Approximate values from a learned model for real and hypothetical materials (not first-principles results)

compound  space group  system  functional  remark  result
SO3  P21/c  (10-2) surface, from the bulk band edges  ML-r2SCAN meta-GGA  -  E_vac − E_VBM 9.88 eV
AgSnTe2  P4/mmm  -  ML-HSE06 hybrid DFT  -  estimated electronic band gap 0.00 eV
ZnCd₂MgTe₄(103)  I4̄2m, No. 121  from the bulk band edges  ML-HSE06 hybrid DFT  -  E_vac − E_VBM 5.91 eV
Au(111) on a MoN-terminated MoN(112̄0) (δ-MoN type) substrate  -  -  ML-r2SCAN+rVV10  this method failed a lab check  separation work 2.43 J m⁻²
Sc2S3  P21/m  at 300 K  ML-r2SCAN+rVV10  -  lattice thermal conductivity without isotope scattering 5.3 W m-1 K-1
β-Sc₂O₃/β-(AlₓGa₁₋ₓ)₂O₃ (x = 0.625) heterojunction on a (001) β-Al₁.₂₅In₀.₅Ga₀.₂₅O₃ substrate  -  -  an ML model of a dielectric-dependent hybrid with spin–orbit coupling  this method failed a lab check  conduction band lineup (β-Al₁.₂₅Ga₀.₇₅O₃ measured from β-Sc₂O₃) -0.15 eV
amorphous As19Ge19Si14S42Se6  -  -  ML-r2SCAN+D3  a learned potential made the glass  energy of formation (E_form) -0.28 eV/atom
In₂RhLi(110)  Cmme, No. 67  -  ML-DFT (PBEsol)  -  vacuum work function 3.68 eV
Co₂Fe₉  C2/m, No. 12  -  ML-r2SCAN meta-GGA  -  unscreened plasma frequency 6.06 eV
Ta₂InN₂  I4/mmm, No. 139  -  ML-r2SCAN meta-GGA  -  average linear thermal expansivity at T = 300 K 7.0 ppm/°C
CrMn₃Hf₂  I4̄c2, No. 120  -  ML-r2SCAN meta-GGA  -  E_form -0.07 eV/atom
Ga₉Rh₃Ca₂  C2/c, No. 15  -  ML-r2SCAN meta-GGA  -  unscreened plasma frequency 3.10 eV